Surrogate-model predictions

compound, system, method, remark, result
m-HfO2, nearest-neighbor pair of substitutional In on the Hf sublattice and Ag on the Hf site, ML-predicted HSE06, shallow levels aren't counted, thermodynamic 0/-1 level above the valence band 0.85 eV
4H-SiC, O on C's site next to interstitial Cu, ML-predicted HSE06, -, pair binding energy at total charge +1 1.72 eV